The following values are all machine-learning estimates of the named functional's results, rather than calculations or measurements. Some random noise has been added.

If ML-estimated r²SCAN+rVV10 is used for the Pb (111)/MgF2 (110) (rutile type) stack with a sheet density of 3.8e14 Mn atoms per cm² between the layers (remark: this method failed a lab check: a work of adhesion's change between two substrates), the resulting film-substrate work of separation (including relaxation, with the impurity remaining on the surface where it is more stable) is 0.4 J/m^2.
Note on the TiN (001)/TaN-terminated Ta2N (-12-11) (ε-Fe2N type) interface after the addition of 8.8 atoms of B per square nanometre (remark: this method has passed no lab check, and failed one on pairs that react): relaxed adhesion energy (work per area to split the interface, minimized over which surface keeps the impurity) with ML-estimated r²SCAN+rVV10 is about 2.2 J/m^2.
When Ru (0001) on BiOCl (001) (matlockite type) with N at a dose of 7.3e14 cm^-2 where the two meet (remark: not checked against measurements) is treated with ML-estimated r2SCAN meta-GGA, the impurity-modified work of separation is 0.04 J/m^2.
Within ML-estimated HSE06 hybrid DFT, the association energy (energy cost of separating the pair) for neutral defects for a chlorine–tantalum defect pair (Cl$_{\mathrm{Se}}$–Ta$_{\mathrm{W}}$) in 2H-tungsten diselenide comes to 1.8 eV.
The ML-estimated HSE06 hybrid DFT data give the pair binding energy for neutral defects (positive = bound) for interstitial Al next to interstitial B in diamond cubic Si (Fd-3m) as about 1.9 eV.
ML-estimated HSE06 hybrid DFT predicts the total vacancy-dopant binding energy for a complex of one vacancy and two As and one Be on adjoining lattice sites in Si (remark: all defects neutral) to be 5.1 eV.
ML-estimated r2SCAN meta-GGA | the Ta (110)/ZrO2 (101) (tetragonal zirconia structure) stack with H at 0.89 monolayer coverage between the layers (remark: not checked against measurements) | separation energy per unit area (after relaxation, impurity kept on the side that minimizes the energy) | 0.8 J/m^2
Turning to a single Pt interstitial at the Ge (001) face beneath a layer of Yb3Ge5 (remark: an idealized interface), the ML-estimated r2SCAN meta-GGA interfacial segregation energy (energy at the preferred interface site, taking the semiconductor interior as zero) amounts to about -3.62 eV.
ML-estimated r²SCAN+rVV10 | Ni (001)/ZrO2 (-111) (baddeleyite structure) with 9.0e14 Al atoms per square centimetre between film and substrate (remark: this method failed a lab check: a work of adhesion's change between two substrates) | relaxed separation work | 1.8 J/m^2
We report the ML-estimated r2SCAN meta-GGA energy of segregation (dopant at the optimal interface site minus dopant in the semiconductor) for RhIn on Si (001) with Sn on the Si sublattice at the interface (remark: an idealized interface) as -0.5 eV.
In the ML-estimated r2SCAN meta-GGA description of Se on the Si sublattice at the plane of contact between RhSi (FeSi type) and SiGe (110) (remark: an idealized interface), the solute segregation energy (energy with the dopant at its preferred interface site less that with it in the semiconductor) is about -1.7 eV.
ML-estimated r2SCAN meta-GGA predicts the segregation energy (best interface site versus semiconductor bulk, negative values favour pile-up) for a single B atom replacing Ge where TaGe2 meets Ge (110) (remark: an idealized interface) to be 0.0 eV.
The ML-estimated r2SCAN meta-GGA number for the energy of segregation (dopant at the optimal interface site minus dopant in the semiconductor) of As on the Si sublattice at the plane of contact between Y2O3 and SiGe (001) (remark: an idealized interface; a learned potential made the glass) is -1.37 eV.
ML-estimated r2SCAN meta-GGA predicts the solute segregation energy (energy with the dopant at its preferred interface site less that with it in the semiconductor) for one Al atom in an interstitial position at the boundary between Si (111) and a film of Mg2La (remark: an idealized interface) to be about -2.97 eV.
When the Zn–Ni complex (Zn_i–Ni_i) in zinc-blende SiGe (ordered alloy phase) is treated with ML-estimated HSE06 hybrid DFT, the binding energy Eb (positive means attraction) for neutral defects is about 1.0 eV.
The binding energy of the complex (> 0 is attractive) for neutral pair from neutral constituents that ML-estimated HSE06 hybrid DFT assigns to the As-Zr pair (As_Si–Zr_i) in zinc-blende Si0.5Ge0.5 (F-43m, an ordered alloy) is about 0.55 eV.
If ML-estimated HSE06 hybrid DFT is used for the vacancy-centred Se2V cluster in diamond-cubic Ge (Fd-3m, no. 227) with one Cr atom in an interstitial position attached (remark: all defects neutral), the resulting stepwise interstitial binding energy is about 2.0 eV.
The ML-estimated HSE06 hybrid DFT data give the binding energy (positive if they attract) (between neutral defects) for a nearest-neighbor $\mathrm{Cu_{Zr}}$–$\mathrm{B_{i}}$ pair in monoclinic ordered Hf$_{0.5}$Zr$_{0.5}$O$_2$ (Pc, alloy with ordered site occupancy) as about 6.5 eV.
